Crystal, Symmetry, Theory, Optical permittivity ε_opt
Ca₂ZnN₂, #51, ML-DFT-HSE06, 5.41